Task: estimate the ML-r²SCAN and r²SCAN+rVV10 result for ordered Mg0.5Zn0.5S (space group I-42d).
Answer: refraction index 2.1

Task: estimate the ML-DFT-r2SCAN result for Sr3SbBO3 (space group P6_3/mmc).
Answer: hole polaron binding energy 120 meV